Surrogate-model predictions

Task: estimate the ML-r2SCAN+rVV10 result for CuInSe2(110) [I-42d] grown on AlInP2(112) [P-4m2] [zincblende (110)].
Answer: work of separation 1.52 J/m^2